Crystal; Space group; Functional; Elastic constant (C12) [GPa]
AgPtPdMg; #47; ML-DFT-r2SCAN; 124
SiS2-type BeBr2; -; ML-r2SCAN+rVV10; 5
Cu8TeS5; #216; ML-DFT-r2SCAN; 74
Ca2Nb3WO12; R-3m; ML-r2SCAN+U; 79
CoZr3Y4P6; #121; ML-DFT-r2SCAN; 70
Cs2Fe2Hf2C; #12; ML-DFT-r2SCAN; 16
CH6GaN10; #14; ML-r2SCAN+rVV10; 17
Au2AgMg3; #164; ML-DFT-r2SCAN; 64